Surrogate-model predictions for known or invented materials (not calculations):

[ML-hybrid DFT (HSE06)] amorphous Mg0.49Si0.38Y0.13O0.799N0.43 (remark: a learned potential made the glass): estimated energy gap including band tails = 3.99 eV
[ML-r2SCAN+rVV10 with HSE06 band edges] Fm-3m BaS(100) on Pmn21 AgCd2GaS4(100): VBO (film relative to the substrate) = -0.27 eV